Compound	Symmetry	Method	Result
ScAlCo3Ni3Ge4	C2/m	ML-GGA-PBEsol	ρ(300 K) 28.9 μΩ-cm
SrYCuTe2S	Cmcm	ML-r2SCAN and r2SCAN+rVV10	optical dielectric constant 7.93